Rough figures, taken from calculations and perturbed at random.

Approximate DFT-HSE06 predicts the association energy (neutral defects, positive means attraction) for Na on Mg's site next to a vacancy of Mg in MgO (Fm-3m) to be about 0.58 eV.
Estimated association energy (neutral defects, positive means attraction) for the sodium-lithium pair (Na_Zn–Li_i) in wurtzite zinc oxide (P6_3mc, no. 186) (remark: a level of Na_Zn may be missing) (approximate DFT-HSE06): about 3.4 eV.
Turning to the niobium-vacancy pair (NbSn–VSn) in rutile tin dioxide (remark: the host may rearrange around Nb_Sn–v_Sn(0); Nb_Sn–v_Sn can rearrange into a lower defect; v_Sn(0) can rearrange into a lower defect; the host may rearrange around v_Sn(0); v_Sn can rearrange into a lower defect), the approximate DFT-HSE06 association energy (neutral defects, positive means attraction) amounts to 2.9 eV.
Based on approximate DFT-HSE06, the association energy (neutral defects, positive means attraction) for the sulfur-silicon pair (SAs–SiGa) in zinc-blende gallium arsenide (F-43m, no. 216) is estimated at -0.20 eV.
As for the chlorine-fluorine pair (ClO–FO) in β-gallium oxide (C2/m, no. 12), the association energy (neutral defects, positive means attraction) with approximate DFT-HSE06 comes out at about -0.26 eV.
Turning to the lanthanum-yttrium pair (LaZr–YZr) in zircon-type ZrSiO4, the approximate DFT-HSE06 association energy (neutral defects, positive means attraction) amounts to about 0.03 eV.
The approximate DFT-HSE06 value of the association energy (neutral defects, positive means attraction) for the indium-lithium pair (In_Si–Li_i) in c-silicon is 1.87 eV.
Based on approximate DFT-HSE06, the association energy (neutral defects, positive means attraction) for the magnesium-hydrogen pair (Mg_Ti–H_i) in anatase (titanium dioxide) is estimated at about 2.9 eV.
Approximate DFT-HSE06 association energy (neutral defects, positive means attraction) for the aluminum-magnesium pair (AlTi–MgTi) in rutile titanium dioxide (P4_2/mnm, no. 136) (remark: sensitive to the host's soft mode): about 0.98 eV.
Density functional theory with approximate DFT-HSE06 puts the association energy (neutral defects, positive means attraction) for the germanium-vacancy pair (GeZr–VO) in monoclinic zirconia (P2_1/c, no. 14) at about 2.7 eV.
